# Output of a DFT surrogate for known or invented materials

ML-DFT (r2SCAN) run on amorphous Si65Ge19Ti13Ba3 oxide (remark: a learned potential made the glass) finished: εs = 5.3
ML-DFT (r2SCAN) run on amorphous Hf51Nb45Si4 oxide (remark: a learned potential made the glass) finished: εs = 19
ML-DFT (r2SCAN) run on a-SiGeON (34.8 at.% Si, 4.7 at.% Ge, 23 at.% O and 37.5 at.% N) (remark: a learned potential made the glass) finished: εs = 7.2
ML-DFT (r2SCAN) run on amorphous Ge42Ga9Te34Se15 (remark: a learned potential made the glass) finished: εs = 25
ML-DFT (r2SCAN) run on amorphous Si56Sb9Se27Te8 (remark: a learned potential made the glass) finished: εs = 12
ML-DFT (r2SCAN) run on a-Si-Al-B-O (cation ratio Si:Al:B = 77:13:10) (remark: a learned potential made the glass) finished: εs = 4.0
ML-DFT (r2SCAN) run on a-Al2O3–TiO2 (49.3 mol% Al2O3, 50.7 mol% TiO2) (remark: a learned potential made the glass) finished: εs = 14
ML-DFT (r2SCAN) run on a-SiZrON (29.6 at.% Si, 8.8 at.% Zr, 30.8 at.% O and 30.8 at.% N) (remark: a learned potential made the glass) finished: εs = 10
ML-DFT (r2SCAN) run on amorphous gallium zinc silicon oxide (Ga0.42Zn0.32Si0.26O1.47) (remark: a learned potential made the glass) finished: εs = 9
ML-DFT (r2SCAN) run on amorphous Ge78Mo22 oxide (remark: a learned potential made the glass) finished: εs = 6.5
ML-DFT (r2SCAN) run on amorphous In50Ga25Zn13W12 oxide (remark: a learned potential made the glass) finished: εs = 15
ML-DFT (r2SCAN) run on amorphous Sn21Sb18Te42Se19 (remark: a learned potential made the glass) finished: εs = 42
ML-DFT (r2SCAN) run on a-HfLaNbON (23.4 at.% Hf, 11.5 at.% La, 3.5 at.% Nb, 39.4 at.% O and 22.2 at.% N) (remark: a learned potential made the glass) finished: εs = 24
ML-DFT (r2SCAN) run on amorphous aluminum strontium lanthanum niobium oxide (Al0.59Sr0.19La0.12Nb0.1O1.505) (remark: a learned potential made the glass) finished: εs = 12
ML-DFT (r2SCAN) run on amorphous Zn38B24Ge22Al16 oxide (remark: a learned potential made the glass) finished: εs = 9
ML-DFT (r2SCAN) run on amorphous Fe87Y13 oxide (remark: a learned potential made the glass) finished: εs = 16
ML-DFT (r2SCAN) run on amorphous zirconium silicon lanthanum yttrium oxide (Zr0.41Si0.27La0.23Y0.09O1.84) (remark: a learned potential made the glass) finished: εs = 17
ML-DFT (r2SCAN) run on amorphous Si-doped SnO2 (18 cation % Si) (remark: a learned potential made the glass) finished: εs = 13
ML-DFT (r2SCAN) run on amorphous lanthanum tantalum lutetium oxide (La0.5Ta0.33Lu0.17O1.83) (remark: a learned potential made the glass) finished: εs = 21
ML-DFT (r2SCAN) run on amorphous tellurium lead oxide (Te0.53Pb0.47O1.53) (remark: a learned potential made the glass) finished: εs = 21
ML-DFT (r2SCAN) run on a-SiAlON (21.7 at.% Si, 17.1 at.% Al, 45.3 at.% O and 15.9 at.% N) (remark: a learned potential made the glass) finished: εs = 7.0
ML-DFT (r2SCAN) run on amorphous Si50K26B13Na11 oxide (remark: a learned potential made the glass) finished: εs = 5.6
ML-DFT (r2SCAN) run on a-AlLaSiON (17.9 at.% Al, 16.2 at.% La, 9.6 at.% Si, 28.1 at.% O and 28.1 at.% N) (remark: a learned potential made the glass) finished: εs = 17
ML-DFT (r2SCAN) run on amorphous boron tungsten silicon oxide (B0.64W0.24Si0.12O1.92) (remark: a learned potential made the glass) finished: εs = 5.3
ML-DFT (r2SCAN) run on a-Te-Ge-Ga (19 at.% Ge and 12 at.% Ga, balance Te) (remark: a learned potential made the glass) finished: εs = 25
ML-DFT (r2SCAN) run on a-Te-Si-Ge (25 at.% Si and 15 at.% Ge, balance Te) (remark: a learned potential made the glass) finished: εs = 14
ML-DFT (r2SCAN) run on a-HfSiON (30 at.% Hf, 4.9 at.% Si, 56 at.% O and 9.1 at.% N) (remark: a learned potential made the glass) finished: εs = 18
ML-DFT (r2SCAN) run on amorphous hafnium magnesium gallium oxide (Hf0.59Mg0.21Ga0.2O1.69) (remark: a learned potential made the glass) finished: εs = 16
ML-DFT (r2SCAN) run on a-Se-Ge-As (26 at.% Ge and 3 at.% As, balance Se) (remark: a learned potential made the glass) finished: εs = 8
ML-DFT (r2SCAN) run on amorphous Nb-doped P2O5 (12 cation % Nb) (remark: a learned potential made the glass) finished: εs = 7.1
ML-DFT (r2SCAN) run on amorphous Mg70Ge23Si7 oxide (remark: a learned potential made the glass) finished: εs = 10
ML-DFT (r2SCAN) run on a-As-Ge-Te (37 at.% Ge and 25 at.% Te, balance As) (remark: a learned potential made the glass) finished: εs = 24